Estimates, from a fitted model

Columns: ML-estimated E_g [electron volts]; ML-estimated bulk modulus K [GPa]
thallium tin indium telluride (Tl2Sn0.9In0.1Te3) 0.43 19.4
Li0.5Zn0.1Ge1.5Ga0.9N3 3.5 154
LiHf0.2Ge1.8N3 3.8 129
P2_1/m K2Sb2S6 2.0 18.3
Sc0.97B0.03I3O9 4.4 37.2
AgCuAl2Se4 2.6 66
Cd0.84Ba0.16Se 1.9 46.7
zinc manganese telluride (Zn0.87Mn0.13Te) 2.3 47.0
PtO0.6S0.4 1.0 164
SrLi2GeSe4 2.5 35.9
R3m CdPCS 2.3 35.5
CsAs2GaO7 4.7 56
potassium manganese lutetium oxide (KMn2LuO6) 1.3 182
Ba2Sb2Se3O2 1.7 35.5
potassium platinum selenide (K2PtSe10) 1.5 19.9
CsTa3(CO6)2 4.1 91